# ML estimates for possibly hypothetical materials (not first-principles results)

Crystal; Space group; Case; Functional; Remark; Transition level ε(0/−) measured from the VBM [eV]
HgGa₄As₄Se; R3m; As monovacancy; ML-DD-RSH-CAM; further charges may be stable; 0.9
NiSnO3; R3c; C on O's site; ML-HSE06; further charges may be stable; 2.6